Neural-network predictions for materials that may not exist:

melt-quenched amorphous Ta–Al–O (23.8 at.% Ta, 6.7 at.% Al and 69.5 at.% O); an ML model of a learned potential; mass density 5.95 g/cm³